Rb3Y12Ti8N27 (space group Cmcm, no. 63), T = 300 K by ML-r²SCAN -> lattice part of the thermal conductivity along c 3.25 W/m·K
Hf2Se3Te (space group Pmn2_1, no. 31), T = 300 K by ML-r2SCAN+rVV10 -> lattice part of the thermal conductivity along c 1.14 W/m·K
BaSrMn2O5 (space group P4/mmm), at 300 K by ML-r2SCAN+U -> lattice part of the thermal conductivity along c 5.9 W/m·K
Cu2InBSe3S (space group P1), at 300 K by ML-r²SCAN -> lattice part of the thermal conductivity along c 3.7 W/m·K
Zn4Si4BN9 (space group P6_3/mmc, no. 194), T = 300 K by ML-r²SCAN -> lattice part of the thermal conductivity along c 23.9 W/m·K
RbCuThS3 (space group Cmcm, no. 63), T = 300 K by ML-r2SCAN+rVV10 -> lattice part of the thermal conductivity along c 1.70 W/m·K
SiNiTeW5O20 (space group Pmmm), at 300 K by ML-r2SCAN+U -> lattice part of the thermal conductivity along c 1.99 W/m·K
Ga2CO (space group P-4m2, no. 115), T = 300 K by ML-r²SCAN -> lattice part of the thermal conductivity along c 34.0 W/m·K
BeSnP2 (space group I-42d), at 300 K by ML-r²SCAN -> lattice part of the thermal conductivity along c 35.2 W/m·K
Mg3Sc6ZnN2O18 (space group Amm2, no. 38), T = 300 K by ML-r²SCAN -> lattice part of the thermal conductivity along c 3.7 W/m·K
Zr2TiO6 (space group C2/m), at 300 K by ML-r2SCAN+rVV10 -> lattice part of the thermal conductivity along c 4.4 W/m·K
double perovskite LiLa2TaO6, T = 300 K by ML-r²SCAN -> lattice part of the thermal conductivity along c 2.09 W/m·K